Estimated by a model fitted to DFT

Calculations on Cu (100) on top of Li (100) with surrogate r2SCAN+rVV10 yield a work of separation per unit area of 2.01 J/m².

With surrogate r2SCAN+rVV10, we obtain for Tb (0001) on top of ZrSi2 (010) a work of separation per unit area of 3.62 J/m².

With surrogate r2SCAN+rVV10, we obtain for Fe (110) deposited on NiSi2 (111) (fluorite type) (remark: this method has passed no lab check, and failed one on pairs that react) an interface separation energy of 3.65 J/m².

With surrogate r2SCAN+rVV10, we obtain for P-4m2 AlGaAs2(100) [zincblende (110)] on Fddd Sc2Se3(001) a work of separation per unit area of 1.27 J/m².